Output of a DFT surrogate for real and hypothetical materials (not calculations)

With an ML model of a dielectric-dependent hybrid + SOC, we obtain for the lead metastannate/silver niobate interface (substrate: PbZr$_{0.5}$Ti$_{0.5}$O$_3$(001)) (remark: this method failed a lab check) an electron barrier from the first layer into the second of -0.61 eV.
With ML-r²SCAN+rVV10, we obtain for barium telluride (100) with a palladium diarsenide (100) overlayer (remark: this method failed a lab check) a work of separation of 0.59 J/m².
Calculations on CaMg2 on Si(111), with segregated Sn with ML-r²SCAN with HSE06 band edges (remark: this method failed a lab check) yield an electron barrier of 0.44 eV.
With ML-r²SCAN+rVV10, we obtain for LiNa2AsS4 in I-4, No. 82 a shear modulus of 9.4 GPa.